README: all listed values are machine-learned estimates of what the stated method would give and should not be cited as calculations or measurements. Some random noise has been added.

Applied to AgMg(110) on α-MoB-type MoB(112) with H at an areal density of 5.2 nm^-2 trapped beneath the film (remark: this method has passed no lab check, and failed one on pairs that react), ML-estimated r2SCAN+rVV10 gives the relaxed separation energy per unit area as 2.03 J/m2.
Applied to the Ga4V cluster in Si (Fd-3m) after capturing a single Cl interstitial (remark: all defects neutral), ML-estimated HSE06 gives the interstitial trapping energy as about 5.37 eV.
Entry for P at a site normally held by Ge at the plane of contact between Pt3Si and Ge(111) (remark: an idealized interface): ML-estimated r2SCAN bulk-to-interface transfer energy (dopant energy at the best interface site minus that in the semiconductor) = -0.94 eV.
With ML-estimated HSE06, the pair binding strength (energy by which the neutral pair lies below its separate neutral constituents) for the nearest-neighbour pair of substitutional Co on the Ge site and the Mn_i defect in SiGe, ordered as zinc blende (the real alloy is random) is 2.02 eV.
Here the neutral-interstitial binding energy for an interstitial H atom added to a cluster of two Mg substituted next to a vacancy in germanium is given by ML-estimated HSE06 as 1.8 eV.
In the ML-estimated HSE06 description of an interstitial Pd atom and an interstitial Co atom side by side in zinc-blende ZnTe (remark: all defects neutral), the pairwise binding energy is about 1.4 eV.
The ML-estimated HSE06 functional places the defect-defect binding energy for an extra N atom between lattice sites in the first coordination shell of one Te atom in place of a host O atom in wurtzite BeO (remark: all defects neutral) at 1.3 eV.
The neutral-pair binding energy (positive when the pair is more stable than its separate neutral parts) obtained with ML-estimated HSE06 for germanium containing a substitutional Ta atom and the W interstitial as nearest neighbours is 1.73 eV.
This section concerns the Fe(110)/Sn-ended 211 MAX-type Zr2SnC(0001) interface with Mn impurities at 1.2e15 cm⁻² (remark: this method has passed no lab check, and failed one on pairs that react), whose separation energy per unit area (after relaxation, impurity kept on the side that minimizes the energy) in ML-estimated r2SCAN+rVV10 is 3.48 J/m².
Our ML-estimated HSE06 estimate of the complex binding energy (sum of the two neutral formation energies minus that of the neutral pair) for the 1NN complex of vanadium on the B sublattice with the Ga_B substitutional defect in BN (F-43m) is 0.78 eV.
